Estimates for ideal, clean interfaces

formula	method	separation work [J/m²]
orthorhombic PtO2(010)/trigonal CaMg2As2(0001) interface	ML-predicted r²SCAN+rVV10	1.76